Neural-network predictions for materials that may not exist

compound & symmetry & functional & states at Fermi level [per eV per atom] \\
\hline
FeAg5Zn2 & Pbam & ML-r2SCAN & 0.34 \\